Approximate values from a learned model (not first-principles results):

ML-DFT (r2SCAN) gives Ba$_3$Ca$_3$Cr$_2$N$_8$ in P2$_1$2$_1$2$_1$, #19 a predicted minimum direct energy gap of 1.88 eV.